Compound; Theory; Remark; Result
amorphous Hf0.9Be0.1O1.9 on InGaSb2; ML-r²SCAN with hybrid band edges; "a learned potential made the glass; this method failed a lab check"; conduction band offset ΔEc (positive if lower in InGaSb₂) 3.0 eV
Nb₀.₇Al₀.₃O₂.₂/MoS₂ monolayer; ML-r²SCAN with hybrid band edges; "a learned potential made the glass; this method failed a lab check"; conduction band offset ΔEc (positive if lower in MoS₂) 0.7 eV
Al₀.₈In₀.₂O₁.₅/4H-SiC; ML-r²SCAN with hybrid band edges; "a learned potential made the glass; this method failed a lab check"; conduction band offset ΔEc (positive if lower in 4H-SiC) -0.5 eV
amorphous Ta0.8La0.2O2.3 on Si; ML-r²SCAN with hybrid band edges; "a learned potential made the glass; this method failed a lab check"; conduction band offset ΔEc (positive if lower in Si) 0.9 eV
Y₀.₈Tm₀.₂O₁.₀₉N₀.₂₇/GaN; ML-r²SCAN with hybrid band edges; "a learned potential made the glass; this method failed a lab check; 4f levels left out"; conduction band offset ΔEc (positive if lower in GaN) 1.0 eV
amorphous Hf0.8Y0.2O1.9 on SiGe; ML-r²SCAN with hybrid band edges; "a learned potential made the glass; this method failed a lab check"; conduction band offset ΔEc (positive if lower in SiGe) 2.1 eV
Tb₀.₈Ta₀.₂O₁.₇/GaN; ML-r²SCAN with hybrid band edges; "a learned potential made the glass; this method failed a lab check; 4f levels left out"; conduction band offset ΔEc (positive if lower in GaN) 1.6 eV
Ba₂Sc₂O₅/Ge; ML-r²SCAN with hybrid band edges; "a learned potential made the glass; this method failed a lab check"; conduction band offset ΔEc (positive if lower in Ge) 2.4 eV
amorphous La0.6Ta0.4O1.9 on monolayer MoSe2; ML-r²SCAN with hybrid band edges; "a learned potential made the glass; this method failed a lab check"; conduction band offset ΔEc (positive if lower in MoSe₂) 2.7 eV
amorphous ErScO3 on 4H-SiC; ML-r²SCAN with hybrid band edges; "a learned potential made the glass; this method failed a lab check; 4f levels left out"; conduction band offset ΔEc (positive if lower in 4H-SiC) 0.3 eV
Ti₀.₈Mg₀.₂O₁.₈/GaN; ML-r²SCAN with hybrid band edges; "a learned potential made the glass; this method failed a lab check"; conduction band offset ΔEc (positive if lower in GaN) 0.7 eV
Zr₀.₉Sr₀.₁O₁.₉/InSb; ML-r²SCAN with hybrid band edges; "a learned potential made the glass; this method failed a lab check"; conduction band offset ΔEc (positive if lower in InSb) 2.8 eV
Si₀.₇Nb₀.₃O₁.₈₄N₀.₂/Si; ML-r²SCAN with hybrid band edges; "a learned potential made the glass; this method failed a lab check"; conduction band offset ΔEc (positive if lower in Si) 1.0 eV
amorphous AlN on SiGe; ML-r²SCAN with hybrid band edges; "a learned potential made the glass; this method failed a lab check"; conduction band offset ΔEc (positive if lower in SiGe) 1.2 eV
Nb₀.₅Si₀.₅O₁.₃₇N₀.₅₉/MoTe₂ monolayer; ML-r²SCAN with hybrid band edges; "a learned potential made the glass; this method failed a lab check"; conduction band offset ΔEc (positive if lower in MoTe₂) 0.1 eV
Si₀.₉Nb₀.₁O₂.₀₅/GaN; ML-r²SCAN with hybrid band edges; "a learned potential made the glass; this method failed a lab check"; conduction band offset ΔEc (positive if lower in GaN) 2.9 eV
Dy₀.₉P₀.₁O₂.₀₅/4H-SiC; ML-r²SCAN with hybrid band edges; "a learned potential made the glass; this method failed a lab check; 4f levels left out"; conduction band offset ΔEc (positive if lower in 4H-SiC) 0.7 eV
amorphous La0.7Al0.3O1.5 on GaSb; ML-r²SCAN with hybrid band edges; "a learned potential made the glass; this method failed a lab check"; conduction band offset ΔEc (positive if lower in GaSb) 2.5 eV
SiₓTi₁₋ₓO₂ (x = 0.7)/Si₃Ge; ML-r²SCAN with hybrid band edges; "a learned potential made the glass; this method failed a lab check"; conduction band offset ΔEc (positive if lower in Si₃Ge) 1.6 eV
amorphous Lu0.7B0.3O1.5 on InAs; ML-r²SCAN with hybrid band edges; "a learned potential made the glass; this method failed a lab check"; conduction band offset ΔEc (positive if lower in InAs) 3.7 eV
Y₂Ru₂O₇/GaN; ML-r²SCAN with hybrid band edges; "a learned potential made the glass; this method failed a lab check"; conduction band offset ΔEc (positive if lower in GaN) 0.6 eV
Sr₀.₆Mg₀.₄O₀.₇₃N₀.₁₈/MoS₂ monolayer; ML-r²SCAN with hybrid band edges; "a learned potential made the glass; this method failed a lab check"; conduction band offset ΔEc (positive if lower in MoS₂) 2.1 eV
Si₀.₇Sc₀.₃O₀.₇₄N₀.₇₄/InGaAs₂; ML-r²SCAN with hybrid band edges; "a learned potential made the glass; this method failed a lab check"; conduction band offset ΔEc (positive if lower in InGaAs₂) 3.1 eV
Si₀.₉Ba₀.₁O₁.₉/Ga₂AsSb; ML-r²SCAN with hybrid band edges; "a learned potential made the glass; this method failed a lab check"; conduction band offset ΔEc (positive if lower in Ga₂AsSb) 3.6 eV